Rough figures, taken from calculations and perturbed at random

We ran approximate HSE06 hybrid DFT on Ga_i migration in SiC (No. 216) (3C, charge state +3) and found that its E_m (3D) is 3.16 eV.
When N_i migration in TiO2 (No. 141) (anatase, charge state +3) is calculated with approximate HSE06 hybrid DFT, the E_m (3D) is 1.82 eV.
When W_i migration in AlAs (No. 216) (zinc-blende, charge state 0) is calculated with approximate r2SCAN meta-GGA (remark: At the highest saddle the closed shell isn't the lowest electronic state; If the spin changes on the way, to 2 unpaired electrons, the barrier in r2SCAN could be as low as 2.65 eV), the E_m (3D) is 2.82 eV.
We ran approximate r2SCAN meta-GGA on He_i migration in In2O3 (No. 206) (bixbyite, charge state 0) and found that its E_m (3D) is 1.22 eV.
We ran approximate r2SCAN meta-GGA on V_Nb-mediated Ge_Nb diffusion in Nb (No. 229) (bcc) and found that its E_m (3D) is 0.79 eV.
When V_Ni-mediated Ag_Ni diffusion in NiSi (No. 62) (orthorhombic) is calculated with approximate r2SCAN meta-GGA, the E_m (3D) is 2.65 eV.
We ran approximate HSE06 hybrid DFT on B_i migration in C (No. 227) (diamond-cubic, charge state -1, unpaired electrons: 2) and found that its E_m (3D) is 4.06 eV.
We ran approximate HSE06 hybrid DFT on As_i migration in GaN (No. 186) (wurtzite, charge state +3) and found that its migration barrier within the (0 0 1) plane is 1.24 eV.
We ran approximate r2SCAN meta-GGA on V_Ta-mediated Si_Ta diffusion in TaN (No. 187) (WC-type) and found that its migration barrier within the (0 0 1) plane is 4.12 eV.
When Ca_i migration in BN (No. 194) (hexagonal, charge state +2) is calculated with approximate r2SCAN meta-GGA, the migration barrier within the (0 0 1) plane is 0.23 eV.
We ran approximate HSE06 hybrid DFT on V_B-mediated Al_B diffusion in BAs (No. 216) (zinc-blende, charge state -3) (remark: The r2SCAN search in 216 sites also met a path whose top is at only about 3.4 eV) and found that its E_m (3D) is 3.61 eV.
We ran approximate HSE06 hybrid DFT on Cu_i migration in Y3Al5O12 (No. 230) (garnet, charge state +2, unpaired electrons: 1) and found that its energy barrier for migration along [1 -1 -1] is 0.14 eV.
We ran approximate HSE06 hybrid DFT on As_i migration in ZrSiO4 (No. 141) (zircon-type, charge state -1) and found that its energy barrier for migration along [0 0 1] is 0.5 eV.
We ran approximate r2SCAN meta-GGA on Ta_i migration in Si (No. 227) (diamond-cubic, charge state 0, unpaired electrons: 1) (remark: If the spin changes on the way, to 3 unpaired electrons, the barrier in r2SCAN could be as low as 2.43 eV; If the spin changes on the way, to 3 unpaired electrons, the barrier in HSE06 could be as low as 2.36 eV) and found that its E_m (3D) is 2.7 eV.
We ran approximate HSE06 hybrid DFT on V_Al-mediated Y_Al diffusion in AlN (No. 186) (wurtzite, charge state -3) and found that its migration barrier within the (0 0 1) plane is 2.95 eV.
When Mo migration by the interstitial mechanism in ZnS (F-43m) (zinc-blende, charge +3, unpaired electrons: 3) is calculated with approximate r2SCAN meta-GGA, the E_m (3D) is 1.68 eV.